Approximate values from a learned model for materials that may not exist (not calculations)

Calculations on SrSn2Cl6·5H2O [C2/c] with ML-r2SCAN+rVV10 yield an atomisation energy per atom of 3.67 eV atom⁻¹.
With ML-r2SCAN, we obtain for La4Pd2Sn5 [C2/m, No. 12] a ρλ product along the least favorable axis of 58 ×10⁻¹⁶ Ω m².
Calculations on GaPaSi2O8 [Pc] with ML-r2SCAN+U shifted to the HSE06 gap yield a photon energy hν at the 10 per micron onset of direct absorption of 5.72 eV.
With ML-r2SCAN, we obtain for La3Sm3Al8Au8 [I-43m] an unscreened Drude plasma frequency ħω_p of 2.50 eV.
With ML-r2SCAN, we obtain for K7Ta(SeO4)6 [R-3, No. 148] a vibrational frequency with the highest IR intensity of 798 cm⁻¹.
Calculations on Ti6Ir5Au2 [C2/m, No. 12] with ML-r2SCAN yield a CIE L* of 78.3.
With ML-r2SCAN+rVV10, we obtain for Ca2Si7Rh2 [P63/mmc, No. 194] a tensile modulus of 153 GPa.
With ML-r2SCAN+U+rVV10, we obtain for Ni2Mn4O9 [C2/c, No. 15] a maximum local magnetic moment of 3.41 Bohr magnetons.
With ML-r2SCAN, we obtain for Hf7Ta7ZnMo16W [Cmce] a volume dependence of the magnetic moment, ∂ln m/∂ln V of 7.37.
With ML-r2SCAN, we obtain for HfVPt6 [P4/mmm, No. 123] an imaginary part of the interband dielectric function at 1.5 eV of 30.3.
With ML-r2SCAN+rVV10 shifted to the HSE06 gap, we obtain for C14H18MgO [C2/c, No. 15] a long-wavelength birefringence of 0.168.
Calculations on CaCo2Ge2 [I4/mmm, No. 139] with ML-r2SCAN yield a Weiss temperature θ_W of -106 K.
Calculations on Ge2B4Ir10Ru3W [P4/mmm, No. 123] with ML-r2SCAN yield a resistivity–mean free path product (ρλ) of 13.3 ×10⁻¹⁶ Ω m².
With ML-r2SCAN, we obtain for Nb3Al6NiAu17 [R-3m, No. 166] an imaginary part of the interband dielectric function at 0.75 eV of 64.
With ML-r2SCAN, we obtain for ZnCuNiB [F-43m, No. 216] an imaginary part of the interband dielectric function at 2 eV of 10.2.
With ML-HSEsol, we obtain for AuGaTeS [Cc, No. 9] an atomic volume of 25.2 Å³ per atom.